Estimates from a network trained on simulations for possibly hypothetical materials (not simulated directly).

When α-In<sub>2</sub>Se<sub>3</sub> monolayer (tetrahedral indium down) on an aluminum(100) electrode is calculated with ML-r2SCAN+rVV10, the ideal work of separation (unrelaxed) is 0.29 J/m^2. When non-crystalline C<sub>24</sub>N<sub>42</sub>Si<sub>34</sub> (2.881 g/cm3) is calculated with ML-r²SCAN (remark: a learned potential made the glass), the low-frequency dielectric constant is 9.3. We ran ML-r²SCAN on Ca<sub>2</sub>Pt<sub>3</sub>O<sub>8</sub> (C2/m, No. 12) and found that its hole effective mass is 3.22 m_0. When Cl<sub>Se</sub> in Sc<sub>2</sub>TeSe<sub>2</sub> (Immm, No. 71) is calculated with ML-HSE (remark: further charges may be stable), the transition level ε(0/−) measured from the VBM is 1.63 eV. We ran ML-r²SCAN on the (01-18) surface of ZrCu<sub>3</sub> (R-3m, No. 166) and found that its vacuum work function is 4.09 eV. When Ca<sub>2</sub>BiI (C2/c, No. 15) is calculated with ML-r²SCAN, the CBM effective mass is 0.45 m_0. We ran ML-r2SCAN+rVV10 with HSE06 band edges on an orthorhombic strontium zirconate (010)/tetragonal copper gallium sulfide (101) stack and found that its valence-band edge of SrZrO<sub>3</sub> above that of CuGaS<sub>2</sub> is -1.98 eV. When Nb2RhAu (P4/mmm) is calculated with ML-r²SCAN, the compression modulus is 218 GPa. When Li2CdGeO4 (Pmn21) is calculated with ML-GW (G0W0@r2SCAN), the predicted E<sub>gap</sub> is 5.01 eV. When a dilute Sn solute in Ti (I-43m) is calculated with ML-r²SCAN, the heat of solution with respect to the pure elemental solute is -1.20 eV. We ran ML-r2SCAN+U on Bi<sub>4</sub>Cu<sub>2</sub>ZnMoO<sub>12</sub> (C2/m, No. 12) and found that its ΔE<sub>f</sub> is -1.39 eV atom⁻¹. We ran ML-HSEsol on Rb<sub>3</sub>InP<sub>2</sub> (P-1, No. 2) and found that its predicted E<sub>gap</sub> is 1.19 eV.